{"compound": "CsRbHf4Br18", "space_group": "P-1", "method": "ML-HSE", "predicted least direct gap with spin-orbit coupling [eV]": 4.0}
{"compound": "Zr5Mo11TcSbO48", "space_group": "Cm", "method": "ML-r2SCAN+rVV10", "predicted least direct gap with spin-orbit coupling [eV]": 1.6}